Machine-learning estimates for known or invented materials (not calculations).

ML-G0W0 with spin-orbit coupling run on MgCd2O3 [Cmc21] finished: estimated electronic band gap = 2.53 eV
ML-r²SCAN run on LaMg on top of SiO2 (remark: a learned potential made the glass; this method failed a lab check) finished: effective workfunction Φ_eff = 3.18 eV
ML-r2SCAN+rVV10 with HSE06 band edges run on PdSe2 monolayer/NiSi2 (110) interface (remark: this method failed a lab check) finished: n-type barrier height = 0.96 eV
ML-r²SCAN run on AlBeScSe4 [Imma, No. 74] finished: shear modulus μ = 38.8 GPa
ML-r2SCAN+rVV10 run on SbTeCl [F-43m] finished: shear modulus μ = 9.8 GPa
ML-r2SCAN with HSE06 band edges run on La2O5Ra2 [P21/c, No. 14], Ra_La, defect formation energy minimized over growth conditions (remark: further charges may be stable) finished: formation energy for EF in the middle of the band gap = -0.07 eV
ML-r2SCAN+rVV10 run on ordered SrS0.25Se0.75 [P63mc, No. 186] finished: E_f = -2.32 eV/atom
ML-r²SCAN run on amorphous 36.1Al2O3-53.1MgO-10.9SiO2 (mol%) (remark: a learned potential made the glass) finished: ΔE_form = -3.01 eV/atom